Surrogate-model predictions

Compound	Space group	Case	Functional	Result
InGaZnO4	-	B_i carrying total charge +1, ordered crystalline	estimated r2SCAN	migration barrier 1.3 eV
AlAs	-	interstitially diffusing Ru with charge +2, zinc-blende	surrogate HSE06	migration barrier 1.57 eV
fluorite CaF2	-	mobile interstitial N carrying total charge +3	ML-estimated HSE06	migration barrier 1.09 eV
fcc Ag	-	vacancy-assisted Bi on Ag sites (with V_Ag)	estimated r2SCAN	migration barrier 0.74 eV
C	Fd-3m	S migration by the vacancy mechanism, diamond-cubic, on C's site, paired with a vacancy of C, charge +2	ML-estimated HSE06	energy barrier for diffusion (excluding formation) 8.12 eV
SiO2	-	Lu_i, q = +3, α-quartz	ML-estimated r2SCAN	diffusion barrier 0.73 eV
zircon, ZrSiO4	-	diffusing As interstitials in the +3 charge state	surrogate HSE06	rate-limiting migration barrier 1.37 eV
ZrO2	P42/nmc	Sn atom at an interstitial site carrying total charge 0, tetragonal	ML-predicted HSE06	migration enthalpy 1.31 eV
Ge	Fd-3m	migration of interstitial Au, diamond-cubic, charge +1	ML-estimated r2SCAN	migration barrier 0.29 eV
bulk 2H-WS2	-	As interstitial in charge state +3	ML-predicted r2SCAN	migration barrier 1.27 eV
BeO	-	In(i) in the +1 charge state, wurtzite	estimated HSE06	migration energy 1.08 eV
TiO2	-	interstitial Sn atoms carrying total charge 0, anatase	ML-predicted r2SCAN	diffusion barrier 1.02 eV
LiTaO3	-	Au on interstitial sites [+2], rhombohedral	ML-predicted r2SCAN	migration barrier 1.56 eV
Si	Fd-3m	interstitial Mn atom, q = +3, diamond-cubic	estimated HSE06	long-range migration barrier 1 eV
orthorhombic YF3	-	Sn in interstitial configuration with charge 0	ML-r2SCAN	kinetic barrier to long-range diffusion 0.75 eV
Al2O3	-	I_O–V_O complex, q = +3, corundum	ML-predicted r2SCAN	migration barrier 3.48 eV
rock-salt MgO	-	interstitial Pt atom carrying total charge 0	ML-predicted r2SCAN	migration barrier 0.81 eV
HfO2	-	mobile interstitial W in the +1 charge state, monoclinic	estimated r2SCAN	diffusion barrier 2.96 eV
CdTe	F-43m	Ti migration by the vacancy mechanism, zinc-blende, on Cd's site, paired with a vacancy of Cd, charge 0	ML-estimated r2SCAN	rate-limiting migration barrier 1.36 eV
BAs	F-43m	H_i(+1), zinc-blende	estimated r2SCAN	diffusion barrier 0.59 eV
SiC	F-43m	arsenic hopping via vacancies, 3C, on Si's site, paired with a vacancy of Si, charge +2	ML-HSE06	rate-limiting migration barrier 7.05 eV
orthorhombic Si2N2O	-	S on N moving with a neighbouring V_N, q = -2	ML-predicted HSE06	migration energy 5.01 eV
GaP	F-43m	Lu(i) [+3], zinc-blende	ML-HSE06	kinetic barrier to long-range diffusion 1.61 eV
ZnTe	F-43m	migration of interstitial Ru, zinc-blende, charge +1	ML-r2SCAN	migration barrier 0.65 eV